Surrogate-model predictions

| compound | space group | case | theory | remark | result |
|---|---|---|---|---|---|
| monoclinic ZrO$_2$ | - | $\mathrm{Si_{O}}$–$\mathrm{Y_{Zr}}$ | estimated hybrid DFT (HSE06) | shallow levels aren't counted | acceptor ionization energy (0/1−) 3.2 eV |
| monoclinic HfO2 | P21/c | Y on Hf's site next to interstitial Li | estimated hybrid DFT (HSE06) | shallow levels aren't counted | ε(1−/2−) − E$_v$ 5.6 eV |
| zircon (ZrSiO$_4$) | - | $\mathrm{Ga_{Zr}}$–$\mathrm{Na_{Si}}$ | ML-hybrid DFT (HSE06) | shallow levels aren't counted | ε(2−/3−) − E$_v$ 2.86 eV |
| 4H-SiC | - | $\mathrm{Be_{Si}}$–$\mathrm{Cl_{i}}$ | surrogate hybrid DFT (HSE06) | shallow levels aren't counted | ε(1+/0) − E$_v$ 0.34 eV |
| sphalerite (ZnS) | - | $\mathrm{Se_{S}}$–$\mathrm{Ti_{Zn}}$ | ML-predicted hybrid DFT (HSE06) | shallow levels aren't counted | ε(2+/1+) − E$_v$ 1.27 eV |
| alpha-Al2O3 | R-3c | Sc on Al's site next to a vacancy of O | surrogate hybrid DFT (HSE06) | shallow levels aren't counted | ε(3−/4−) − E$_v$ 8.1 eV |
| cubic Y2O3 | Ia-3 | Ga on Y's site next to Sr on Y's site | ML-predicted hybrid DFT (HSE06) | shallow levels aren't counted | ε(1−/3−) − E$_v$ 5.34 eV |
| InGaZnO4 | P2/m | B on Zn's site next to interstitial In, an ordered alloy | ML-hybrid DFT (HSE06) | shallow levels aren't counted | ε(4+/2+) − E$_v$ 1.84 eV |
| MgO | Fm$\bar{3}$m, cubic | $\mathrm{Be_{Mg}}$–$\mathrm{C_{Mg}}$ | surrogate hybrid DFT (HSE06) | shallow levels aren't counted | ε(2+/0) − E$_v$ 3.99 eV |
| α-quartz SiO$_2$ | - | $\mathrm{Mg_{Si}}$–$\mathrm{Nb_{Si}}$ | ML-estimated hybrid DFT (HSE06) | shallow levels aren't counted | ε(1+/0) − E$_v$ 1.98 eV |
| fluorite CaF$_2$ | - | $\mathrm{Cl_{F}}$–$\mathrm{Si_{Ca}}$ | ML-estimated hybrid DFT (HSE06) | shallow levels aren't counted | ε(0/2−) − E$_v$ 8.37 eV |
| bixbyite In$_2$O$_3$ | Ia$\bar{3}$, cubic | $\mathrm{B_{In}}$–$\mathrm{Sc_{In}}$ | ML-predicted hybrid DFT (HSE06) | shallow levels aren't counted | ε(2+/1+) − E$_v$ 0.32 eV |
| sinoite (Si$_2$N$_2$O) | - | $\mathrm{Vac_{Si}}$–$\mathrm{H_{i}}$ | estimated hybrid DFT (HSE06) | shallow levels aren't counted | acceptor ionization energy (0/1−) 1.91 eV |
| bixbyite Sc$_2$O$_3$ | - | $\mathrm{Sr_{Sc}}$–$\mathrm{C_{i}}$ | ML-estimated hybrid DFT (HSE06) | shallow levels aren't counted | ε(3+/1+) − E$_v$ 2.7 eV |
| tungstenite (WS$_2$) | P6$_3$/mmc, hexagonal | $\mathrm{Zr_{W}}$–$\mathrm{H_{i}}$ | ML-estimated hybrid DFT (HSE06) | shallow levels aren't counted | acceptor ionization energy (0/1−) 0.02 eV |
| c-Si | - | $\mathrm{Pt_{Si}}$–$\mathrm{Cr_{i}}$ | surrogate hybrid DFT (HSE06) | shallow levels aren't counted | ε(1+/0) − E$_v$ 0.36 eV |
| rhombohedral LaAlO$_3$ | - | $\mathrm{B_{La}}$–$\mathrm{Na_{i}}$ | ML-estimated hybrid DFT (HSE06) | shallow levels aren't counted | ε(3+/2+) − E$_v$ 0.15 eV |
| beta-Ga$_2$O$_3$ | - | $\mathrm{C_{O}}$–$\mathrm{Sc_{Ga}}$ | ML-hybrid DFT (HSE06) | shallow levels aren't counted | ε(1−/2−) − E$_v$ 3.91 eV |
| hexagonal GeO$_2$ | - | $\mathrm{Mg_{Ge}}$–$\mathrm{P_{Ge}}$ | ML-predicted hybrid DFT (HSE06) | shallow levels aren't counted | ε(1+/0) − E$_v$ 1.91 eV |
| C | Fd-3m | O on C's site next to Zn on C's site | surrogate hybrid DFT (HSE06) | shallow levels aren't counted | acceptor ionization energy (0/1−) 2.16 eV |
| wurtzite GaN | P6$_3$mc, hexagonal | $\mathrm{Ba_{Ga}}$–$\mathrm{Re_{Ga}}$ | ML-hybrid DFT (HSE06) | shallow levels aren't counted | acceptor ionization energy (0/1−) 2.96 eV |
| 2H-MoS$_2$ | P6$_3$/mmc, hexagonal | $\mathrm{As_{Mo}}$–$\mathrm{W_{Mo}}$ | ML-predicted hybrid DFT (HSE06) | shallow levels aren't counted | acceptor ionization energy (0/1−) 0.28 eV |
| hexagonal La$_2$O$_3$ | P$\bar{3}$m1, trigonal | $\mathrm{C_{La}}$–$\mathrm{Y_{La}}$ | ML-predicted hybrid DFT (HSE06) | shallow levels aren't counted | ε(4+/3+) − E$_v$ 0.27 eV |
| rutile SnO$_2$ | P4$_2$/mnm, tetragonal | pair made of a substitutional carbon impurity at the oxygen site and the vanadium interstitial | ML-hybrid DFT (HSE06) | shallow levels aren't counted | ε(5+/3+) − E$_v$ 1.31 eV |